compound & symmetry & case & functional & carbon adsorption energy calculated with the RPBE functional [eV] \\
\hline
Ti₂Pd₃Sr₃ & Cmcm & (001)-oriented surface & ML-RPBE & 2.7 \\